Approximate values from a learned model for possibly hypothetical materials (not calculations):

When RuPd2Ga4Sn (P-4n2) is calculated with ML-r2SCAN, the estimated band-gap energy is 0.00 eV.

We ran ML-r2SCAN on CaNi2O2 (No. 12) and found that its estimated band-gap energy is 0.00 eV.